compound	functional	minimum atom–atom distance between film and substrate [Å]
cubic Ge(100)/rock-salt HoS(100) interface	ML-r2SCAN+rVV10	2.9
chalcopyrite CuAlTe₂(110)/tetragonal Ba₂ZnN₂(001) interface	ML-r2SCAN+rVV10	2.5